scandium arsenide/In2AsP(001) / ML-r²SCAN with HSE06 band edges (remark: this method failed a lab check) / electron barrier 0.02 eV
Ni2In/zinc oxide (10-10) / ML-r²SCAN with HSE06 band edges (remark: this method failed a lab check) / electron barrier 0.07 eV
RhGa/cadmium telluride (001) / ML-r²SCAN with HSE06 band edges (remark: this method failed a lab check) / electron barrier 0.44 eV
TiPdGe on 4H-SiC(000-1) / ML-r²SCAN with HSE06 band edges (remark: this method failed a lab check) / electron barrier 0.74 eV
Hf3Ge2 on InAlAs2(001) / ML-r²SCAN with HSE06 band edges (remark: this method failed a lab check) / electron barrier 0.59 eV
Nb on c-BN(001) / ML-r²SCAN with HSE06 band edges (remark: this method failed a lab check) / electron barrier 3.22 eV
LaPt5/AlGaSb2(001) / ML-r²SCAN with HSE06 band edges (remark: this method failed a lab check) / electron barrier 0.48 eV
Y5Sn3/O-terminated diamond(100) / ML-r²SCAN with HSE06 band edges (remark: this method failed a lab check) / electron barrier 3.76 eV
ZrNi2Si2 on Si(111), with segregated Ga / ML-r²SCAN with HSE06 band edges (remark: this method failed a lab check) / electron barrier 0.57 eV
CaAu5/silicon(100) / ML-r²SCAN with HSE06 band edges (remark: this method failed a lab check) / electron barrier 0.43 eV
ZrNi2Si2 on Ge(111) / ML-r²SCAN with HSE06 band edges (remark: this method failed a lab check) / electron barrier 0.60 eV
Sb on AlN(000-1) / ML-r²SCAN with HSE06 band edges (remark: this method failed a lab check) / electron barrier 2.95 eV
NiAl on 4H-SiC(0001) / ML-r²SCAN with HSE06 band edges (remark: this method failed a lab check) / electron barrier 1.30 eV
Hf5Si3/β-Ga2O3(-201) / ML-r²SCAN with HSE06 band edges (remark: this method failed a lab check) / electron barrier -0.24 eV
Cr3Ga/silicon(110) / ML-r²SCAN with HSE06 band edges (remark: this method failed a lab check) / electron barrier 0.43 eV
ditantalum silicide/indium arsenide (110) / ML-r²SCAN with HSE06 band edges (remark: this method failed a lab check) / electron barrier -0.49 eV
diiridium phosphide/AlGaN2(000-1) / ML-r²SCAN with HSE06 band edges (remark: this method failed a lab check) / electron barrier 1.64 eV
nickel monoboride/c-BN(001) / ML-r²SCAN with HSE06 band edges (remark: this method failed a lab check) / electron barrier 3.16 eV
Co2P on GaN(000-1) / ML-r²SCAN with HSE06 band edges (remark: this method failed a lab check) / electron barrier 0.86 eV
PdCu on H-terminated diamond(110) / ML-r²SCAN with HSE06 band edges (remark: this method failed a lab check) / electron barrier 4.88 eV
dinickel phosphide/β-Ga2O3(001) / ML-r²SCAN with HSE06 band edges (remark: this method failed a lab check) / electron barrier 0.94 eV
W5Si3 on ZnO(0001) / ML-r²SCAN with HSE06 band edges (remark: this method failed a lab check) / electron barrier -0.46 eV
titanium nitride/aluminum arsenide (001) / ML-r²SCAN with HSE06 band edges (remark: this method failed a lab check) / electron barrier 1.04 eV
diplatinum silicide/zinc sulfide (001) / ML-r²SCAN with HSE06 band edges (remark: this method failed a lab check) / electron barrier 1.63 eV